{"formula": "Si2AgBiS3O3", "sg": "C2/c, no. 15", "xc": "ML-HSE06", "predicted band gap [eV]": 2.96}
{"formula": "OBr2", "sg": "Pnnm, no. 58", "xc": "ML-HSE06", "predicted band gap [eV]": 2.39}
{"formula": "Mg6Ni12HgSe4S15", "sg": "P-1, no. 2", "xc": "ML-DD-RSH-CAM with spin-orbit coupling", "predicted band gap [eV]": 1.56}
{"formula": "CsNa3WO5", "sg": "C2/m, no. 12", "xc": "ML-HSE06", "predicted band gap [eV]": 5.26}
{"formula": "Tb3Ti2PoO9F3", "sg": "P21/c, no. 14", "xc": "ML-HSE06", "remark": "4f levels left out", "predicted band gap [eV]": 4.17}
{"formula": "CuGaF5", "sg": "C2/c, no. 15", "xc": "ML-HSE06", "predicted band gap [eV]": 5.06}
{"formula": "Zr14Sc3Te4Se3", "sg": "P2/c", "xc": "ML-HSE06", "predicted band gap [eV]": 0.00}
{"formula": "Mg8CuAu2", "sg": "C2/m, no. 12", "xc": "ML-HSE06", "predicted band gap [eV]": 0.00}
{"formula": "Pm31AsN30", "sg": "R-3, no. 148", "xc": "ML-G0W0 with spin-orbit coupling", "remark": "4f levels left out", "predicted band gap [eV]": 0.61}
{"formula": "Ta16Cu4TeSe", "sg": "Cm", "xc": "ML-HSE06", "predicted band gap [eV]": 0.00}
{"formula": "HgTl4Sb4S", "sg": "Cm", "xc": "ML-HSE06", "predicted band gap [eV]": 0.05}
{"formula": "Be3Lu2O6", "sg": "I4/mmm", "xc": "ML-DD-RSH-CAM with spin-orbit coupling", "predicted band gap [eV]": 6.16}
{"formula": "BaIn2SiSe2Te4", "sg": "Fdd2, no. 43", "xc": "ML-HSE06+D3", "predicted band gap [eV]": 2.05}
{"formula": "Sr2Zn3Ga6TeS13", "sg": "C2/c", "xc": "ML-HSE06", "predicted band gap [eV]": 2.98}
{"formula": "K3GaO3", "sg": "P1", "xc": "ML-HSE06", "predicted band gap [eV]": 4.17}
{"formula": "Tl2YSb4O12Cl", "sg": "R-3, no. 148", "xc": "ML-HSE06", "predicted band gap [eV]": 2.73}
{"formula": "Ag12Te3Se10S5", "sg": "I41/amd, no. 141", "xc": "an ML model of an optimally tuned hybrid with spin-orbit coupling", "predicted band gap [eV]": 0.71}
{"formula": "MgCr4Se8", "sg": "F-43m, no. 216", "xc": "ML-HSE06", "predicted band gap [eV]": 0.00}
{"formula": "KLi(NO3)2", "sg": "Pc, no. 7", "xc": "ML-GW (G₀W₀@r2SCAN)", "predicted band gap [eV]": 7.96}
{"formula": "Ca2CuSbO", "sg": "P21/m, no. 11", "xc": "ML-HSE06", "predicted band gap [eV]": 0.75}
{"formula": "Os3Al2P2Si", "sg": "P-4n2", "xc": "ML-HSE06", "predicted band gap [eV]": 0.98}
{"formula": "BaFeOsN6", "sg": "P312, no. 149", "xc": "ML-HSE06", "predicted band gap [eV]": 0.70}
{"formula": "RhMoRuO6", "sg": "P-31c, no. 163", "xc": "ML-HSE06", "predicted band gap [eV]": 0.25}
{"formula": "C14H14Bi4O6", "sg": "P-1, no. 2", "xc": "ML-HSE06", "predicted band gap [eV]": 3.29}